ML-r2SCAN predicts that Be₂La₂O₇Si [P-42₁m, No. 113] has a shear modulus μ of 82 GPa.
ML-HSE06 with spin–orbit coupling gives the interface of Al₀.₆₂₅Ga₀.₃₇₅As₀.₂₅Sb₀.₇₅ with InP grown on GaSb(001) (remark: this method failed a lab check) a conduction-band offset (InP minus Al₀.₆₂₅Ga₀.₃₇₅As₀.₂₅Sb₀.₇₅) of -0.79 eV.